ML estimates (not simulated directly).

Crystal	Symmetry	System	Method	Remark	Result
Sr₃MgGe₅O₁₄	P321	-	ML-r²SCAN	without LO-TO splitting	top optical phonon 862 cm-1
TaRh₃/SiGe(110) interface	-	-	ML-r2SCAN with HSE06 band edges	this method failed a lab check	electron barrier 0.8 eV
K₂SnCl₄	I4/mmm	-	ML-HSE06	-	predicted band gap 2.1 eV
Ta3Al	Pm-3n	(111) surface	ML-r²SCAN	-	work function 4.0 eV
W	Pm-3n	dilute Rh solute	ML-r²SCAN	-	heat of solution from its element 0.0 eV
InₓGa₁₋ₓAs (x = 0.8125)/In₀.₁₂₅Al₀.₆₂₅Ga₀.₂₅As₀.₅Sb₀.₅, coherently strained to (001)-oriented InP	-	-	ML-HSE06 with spin–orbit coupling	this method failed a lab check	hole barrier from the first layer into the second -0.1 eV
ScNiSb(100)/monoclinic Ga₂O₃(100)	-	-	ML-r2SCAN+rVV10	this method failed a lab check	work of separation 1.1 J/m²
Ag(110)/monolayer Sb₂Te₃	-	-	ML-r2SCAN+rVV10	-	unrelaxed work of separation 0.9 J/m²